A fitted model's guesses for possibly hypothetical materials

At the ML-HSE06 hybrid DFT level, TaCs₂SeCl₅ (I4mm) shows an estimated minimum vertical gap between the valence and conduction bands of 3.0 eV.
At the ML-r2SCAN+rVV10 level, thorium tetrachloride (Pm3̄n) shows an estimated minimum vertical gap between the valence and conduction bands of 4.0 eV.
According to ML-HSE06 hybrid DFT, Ge₁₅H₁₁NO₃Se (P1̄) has an estimated minimum vertical gap between the valence and conduction bands of 2.0 eV.
According to ML-r2SCAN meta-GGA, SnTiSe₃ (Pnma) has an estimated minimum vertical gap between the valence and conduction bands of 0.3 eV.
At the ML-HSE06 hybrid DFT level, Cu₂Be₂S₃O₁₀ (P4mm) shows an estimated minimum vertical gap between the valence and conduction bands of 3.6 eV.
At the ML-r2SCAN+rVV10 level, C₃H₇RbN₈O₄ (P1̄) shows an estimated minimum vertical gap between the valence and conduction bands of 3.1 eV.
According to ML-GW (G₀W₀@r2SCAN), YGeS₃ (P1) has an estimated minimum vertical gap between the valence and conduction bands of 2.9 eV.
At the ML-HSE06 hybrid DFT level, Cs4NaGaS4 (I222) shows an estimated minimum vertical gap between the valence and conduction bands of 3.7 eV.